crystal, symmetry, method, electronic permittivity
BaCaCr2O8, I-4m2, ML-HSE, 3.20
monoclinic KO3PdY, "C2/m, No. 12", ML-HSE, 4.23
monoclinic CuF16Hf2Mn3, "Cc, No. 9", ML-HSE, 2.21
monoclinic AlCl4, "C2/m, No. 12", ML-HSE, 2.60